Neither calculated nor measured, every value below is a machine-learned model's estimate of what the named method would find. Some random noise has been added.

As for an interface between Li (bcc) and Si(111) containing fluorine at an interstitial site (remark: an idealized interface), the segregation energy (negative when the best interface site is more stable than a site inside the semiconductor) with estimated DFT-r2SCAN comes out at -4.37 eV.
Q: What is the estimated DFT-r2SCAN dopant segregation energy (positive if the dopant prefers the semiconductor interior to every interface site) for the indium-on-Ge substitution at an interface site in the ScPd$_3$/Ge(111) stack (remark: an idealized interface)? A: about -1.0 eV.
Result for an interstitial manganese atom at the RhO$_2$/Si(110) interface (remark: an idealized interface), estimated DFT-r2SCAN level, bulk-to-interface transfer energy (dopant energy at the best interface site minus that in the semiconductor): -0.6 eV.
For a system consisting of a single vanadium interstitial in the interfacial region of HfGe$_2$/Si(001) (remark: an idealized interface), the estimated DFT-r2SCAN dopant segregation energy (best interface site relative to the semiconductor interior, negative if the interface is preferred) is -1.5 eV.
The estimated DFT-r2SCAN number for the bulk-to-interface transfer energy (dopant energy at the best interface site minus that in the semiconductor) of the Mo$_3$Ge (A15)/Ge(110) interface with one palladium atom in an interstitial position (remark: an idealized interface) is -1.4 eV.
The short answer is that the estimated DFT-r2SCAN segregation energy (minimum dopant energy over interface sites minus its energy within the semiconductor) for one platinum atom in an interstitial position sitting between the TaC (rock salt) film and the Ge(001) surface (remark: an idealized interface) is -3.1 eV.
The estimated DFT-r2SCAN data give the dopant segregation energy (positive if the dopant prefers the semiconductor interior to every interface site) for boron at a site normally held by Si sitting between the Zr$_5$Ge$_3$ film and the Si(110) surface (remark: an idealized interface) as -1.2 eV.
Entry for an extra lithium atom between lattice sites at the interface between amorphous La$_{0.6}$Sc$_{0.4}$O$_{1.5}$ and SiGe(001) (remark: an idealized interface; a learned potential made the glass): estimated DFT-r2SCAN segregation energy (dopant energy at the best interface site minus that inside the semiconductor) = -1.31 eV.
For the solute segregation energy (energy with the dopant at its preferred interface site less that with it in the semiconductor) for SrSi (relaxed from COD 1538529) on SiGe(110) with an extra niobium atom between lattice sites at the interface (remark: an idealized interface), the estimated DFT-r2SCAN value is -1.99 eV.
Estimated DFT-r2SCAN puts the interface segregation energy (referenced to the dopant inside the semiconductor, negative if the best interface site attracts it) for the Zr_i defect in the interfacial region of RhGe/Si(001) (remark: an idealized interface) at -3.0 eV.
In this work, the bulk-to-interface segregation energy for an extra sodium atom between lattice sites at the boundary between SiGe(001) and a film of ZrGe (FeB type) (remark: an idealized interface) at the estimated DFT-r2SCAN level is -1.9 eV.
The estimated DFT-r2SCAN value of the segregation energy per dopant atom for the Ti_i defect sitting between the CoSi$_2$ film and the Ge(111) surface (remark: an idealized interface) is -3.4 eV.
[estimated DFT-r2SCAN] The bulk-to-interface segregation energy for interstitial manganese at the boundary between SiGe(001) and a film of Er$_5$Si$_3$ (remark: an idealized interface) is -2.03 eV.
Note that the estimated DFT-r2SCAN best-site segregation energy (interface minus semiconductor interior) for the lithium interstitial at the ScPt$_3$ (relaxed from COD 1523300)/Si(001) interface (remark: an idealized interface) is about -1.1 eV.
Density functional theory with estimated DFT-r2SCAN puts the best-site segregation energy (interface minus semiconductor interior) for the S_i defect at the plane of contact between Hf$_5$Si$_3$ and Ge(111) (remark: an idealized interface) at -5.04 eV.
Q: What is the estimated DFT-r2SCAN best-site segregation energy (interface minus semiconductor interior) for an interface between Cr$_3$Si and SiGe(110) containing one scandium atom in an interstitial position (remark: an idealized interface)? A: -2.26 eV.
The dopant segregation energy (positive if the dopant prefers the semiconductor interior to every interface site) obtained with estimated DFT-r2SCAN for one vanadium atom in an interstitial position at the plane of contact between Cd and Si(111) (remark: an idealized interface) is -0.81 eV.
With the estimated DFT-r2SCAN functional, the interfacial dopant segregation energy for an interface between Cr and SiGe(001) containing an interstitial nickel atom (remark: an idealized interface) works out to -1.5 eV.
